Estimates, from a fitted model

The ML-estimated highest phonon frequency of V2Fe3O8 has a value of 760 cm⁻¹.

The ML-estimated highest phonon frequency of Te2Bi4WO6 has a value of 600 cm⁻¹.